hexagonal YHI₂ in #194 was studied in ML-r2SCAN+rVV10 shifted to the HSE06 gap, where its estimated E_onset − E_g equals 0.378 eV.

Within ML-r2SCAN+U+rVV10 shifted to the HSE06 gap, tetragonal Rb₂KMnCl₆ in #139 is found to have an estimated E_onset − E_g of 0.152 eV.

monoclinic Cs₃TlIn₂I₆ in #12 was studied in ML-r2SCAN+rVV10 shifted to the HSE06 gap, where its estimated E_onset − E_g equals 0.097 eV.

triclinic C₁₅H₁₃ClN₄O₂ in #2 was studied in ML-r2SCAN+rVV10 shifted to the HSE06 gap, where its estimated E_onset − E_g equals 0.046 eV.